# Surrogate-model predictions for possibly hypothetical materials (not calculations)

compound; space group; method; B_0 [GPa]
triclinic La₂MgN; P1̄, No. 2; ML-r²SCAN; 42.9
monoclinic Mg₆In₅Al; C2/m, No. 12; ML-r²SCAN; 48.2
Cr2Be17; Pmn21; ML-r²SCAN; 127
tetragonal TiNbVGa₂RuC₂; P4/mmm, No. 123; ML-r²SCAN; 208
cubic ScCoNiGa; F4̄3m, No. 216; ML-r²SCAN; 138
tetragonal Tm₄ZnSe₃; I4/mmm, No. 139; ML-r2SCAN+rVV10; 82
hexagonal Y₆Zr₃Ti₂Sb₆N₄; P6₃22, No. 182; ML-r²SCAN; 102
orthorhombic La₃In₅; Cmmm, No. 65; ML-r²SCAN; 51.2
MgCdSeS; Cmce; ML-r²SCAN; 51.3
monoclinic SrRh₃Sn₂; C2/m, No. 12; ML-r²SCAN; 110
hexagonal Gd₃Zr₃W₉C₇; P6̄2m, No. 189; ML-r²SCAN; 223
BeGaBO4; I-4; ML-r²SCAN; 179
monoclinic TiSnWO₇; C2, No. 5; ML-r²SCAN; 145
rhombohedral Sc₄Co₅Si₂B₈; R32, No. 155; ML-r²SCAN; 197
tetragonal NaSbTe₂; P4/mmm, No. 123; ML-r2SCAN+rVV10; 39.4
trigonal Sr₆Ca₂YO₉; P3̄1m, No. 162; ML-r2SCAN+rVV10; 105